Estimated by a model fitted to DFT

ML-estimated HSE06 predicts that Y migration by the interstitial mechanism in HfO2 in P21/c (monoclinic, charge +3) has a migration barrier of 2.34 eV.

estimated r2SCAN gives the Mg interstitial carrying total charge 0 in SiGe, ordered as zinc blende (the real alloy is random) a hopping barrier for long-range diffusion of 1.35 eV.

surrogate HSE06 gives interstitial Fe diffusion in SiC in P63mc (4H, charge +3) a rate-limiting migration barrier of 2.85 eV.

ML-r2SCAN predicts that C migration by the vacancy mechanism in InP in F-43m (zinc-blende, on In's site, paired with a vacancy of In, charge -2) has a migration barrier of 2.85 eV.

surrogate r2SCAN gives interstitial Ge diffusion in ZnTe in F-43m (zinc-blende, charge +4) an activation energy for migration of 1.51 eV.

surrogate r2SCAN gives diffusing In interstitials in charge state +3 in ZnSe in F-43m (zinc-blende) a migration barrier of 1.31 eV.

surrogate r2SCAN predicts that N on the P site paired with a P vacancy in charge state +3 in zinc-blende GaP has a long-range migration barrier of 2.28 eV.

ML-predicted r2SCAN gives N on interstitial sites [+1] in Al2O3 (corundum) a long-range migration barrier of 2.71 eV.

ML-predicted HSE06 gives migration of interstitial aluminum in MoS2 in P63/mmc (bulk 2H, charge +3) a long-range migration barrier of 1.23 eV.

estimated HSE06 gives Co(i) [+1] in Cu2O (cuprite) a diffusion barrier of 0.62 eV.

ML-predicted HSE06 predicts that Ge_int in charge state +2 in HfSiO4 in I41/amd (zircon-type) has a diffusion barrier of 1.03 eV.

ML-estimated r2SCAN predicts that interstitial Ta diffusion in Ge in Fd-3m (diamond-cubic, charge -1) has an energy barrier for diffusion (excluding formation) of 1.65 eV.